ML-r²SCAN+rVV10 with HSE06 band edges predicts that hexagonal BN(0001) deposited on Rb2S3(100) has a band offset CBM(BN) − CBM(Rb2S3) of 1.73 eV.
ML-r²SCAN+rVV10 with HSE06 band edges gives P63/mmc BN(0001) on Pmc21 AlInN2(100) [wurtzite (11-20)] a band offset CBM(BN) − CBM(AlInN2) of 2.51 eV.
ML-r²SCAN+rVV10 with HSE06 band edges predicts that Fm-3m MgS(100) on Pm-3m SrTiO3(100) has a band offset CBM(MgS) − CBM(SrTiO3) of 2.22 eV.
ML-r²SCAN+rVV10 with HSE06 band edges gives F-43m GaP(100) on I41/amd HfSiO4(101) a band offset CBM(GaP) − CBM(HfSiO4) of -1.91 eV.
ML-r²SCAN+rVV10 with HSE06 band edges predicts that RbTmO2(0001) deposited on Cu2HgSiTe4(001) (remark: 4f levels left out) has a band offset CBM(RbTmO2) − CBM(Cu2HgSiTe4) of 4.36 eV.
ML-r²SCAN+rVV10 with HSE06 band edges gives Pmn21 Cu2CdSiSe4(110) on Cmc21 Zn2PN3(100) a band offset CBM(Cu2CdSiSe4) − CBM(Zn2PN3) of -1.78 eV.
ML-r²SCAN+rVV10 with HSE06 band edges predicts that CuInSe2(101) deposited on GaAs(110) has a band offset CBM(CuInSe2) − CBM(GaAs) of -0.81 eV.
ML-r²SCAN+rVV10 with HSE06 band edges gives ZrS2(0001) deposited on Ag2BaGeS4(100) a band offset CBM(ZrS2) − CBM(Ag2BaGeS4) of -1.01 eV.